Read every value below as a machine-learned estimate of what the stated method would give, not as a calculation or measurement. Some random noise has been added.

The predicted binding energy (positive if they attract) (between neutral defects) for Bi on O's site next to Bi on O's site in HfZrO4 (Pc, an ordered alloy), using estimated hybrid DFT (HSE06), is 1.0 eV.
As for a Cl interstitial defect paired with Y substituting for Sc (Cl(i)–Y(Sc)) in C-type Sc2O3, the association energy (neutral defects, energy released on pairing) with estimated hybrid DFT (HSE06) comes out at about 0.9 eV.
The value we adopt for the estimated DFT (r2SCAN) energy of segregation (dopant at the optimal interface site minus dopant in the semiconductor) of the P-on-Ge substitution in the interfacial region of TiSi<sub>2</sub>/Ge(001) (remark: an idealized interface) is -1.77 eV.
As for the In_Si–Mn_i pair in Si (silicon), the E_bind for neutral defects (energy cost of separating the pair) with estimated hybrid DFT (HSE06) comes out at 1.5 eV.
Checked the estimated DFT (r2SCAN) relaxed adhesion energy (work per area to split the interface, minimized over which surface keeps the impurity) for the interface between Nb(110) and Ru-terminated caesium chloride-structured RuSi(111) containing an amount of B equivalent to 1/3 ML (remark: not checked against measurements) and got 4.28 J m-2.
Going by estimated DFT (r2SCAN), the relaxed interfacial work of separation for a layer of Rh(111) on a substrate of zabuyelite-structured Li<sub>2</sub>CO<sub>3</sub>(001) with 6.1 N atoms per square nanometre sandwiched between them (remark: not checked against measurements) should be 0.1 J m-2.
Here the association energy (isolated defects minus complex) for neutral pair from neutral constituents for interstitial Ag next to interstitial Pt in α-quartz SiO2 (P3221) is given by estimated hybrid DFT (HSE06) as about 1.7 eV.
This section concerns the Re_Cu-Feᵢ associate in cuprite (Cu₂O), whose pairing energy for neutral defects (positive if bound) in estimated hybrid DFT (HSE06) is about 2.1 eV.
Within the estimated hybrid DFT (HSE06) approximation, the sequential binding energy (energy with which the preformed neutral cluster holds one further neutral interstitial) for an interstitial Pd atom attached to a vacancy whose nearest neighbours include two Be in diamond-cubic germanium (Fd-3m) takes the value about 3.14 eV.
The estimated DFT (r2SCAN) value of the segregation energy for an interstitial Ni atom at the plane of contact between a-Al<sub>0.6</sub>Nd<sub>0.4</sub>O<sub>1.5</sub> and Si(001) (remark: an idealized interface; a learned potential made the glass) is about -0.31 eV.
